Neural-network predictions for materials that may not exist (not simulated directly)

Calculations on the TaON(100)/AgScO₂(011̄2) heterojunction with ML-r²SCAN+rVV10 with HSE06 band edges yield an E_v(film) - E_v(substrate) of -0.30 eV.
Calculations on the β-Y₀.₇₅In₀.₅Sc₀.₇₅O₃/β-(AlₓGa₁₋ₓ)₂O₃ (x = 0.375) heterojunction on a (010) β-Al₀.₂₅Ga₁.₇₅O₃ substrate with an ML model of a dielectric-dependent hybrid+SOC (remark: this method failed a lab check) yield an E_v(first layer) - E_v(second layer) of 0.08 eV.
With ML-r²SCAN+rVV10, we obtain for Y₂Sr₉O₁₂ (P3̄m1, trigonal) a predicted band-gap energy of 3.89 eV.
With ML-r2SCAN meta-GGA, we obtain for W₀.₅₁Ni₀.₂₇P₀.₂₂ amorphous alloy (remark: a learned potential made the glass) a density of 14.09 g/cm³.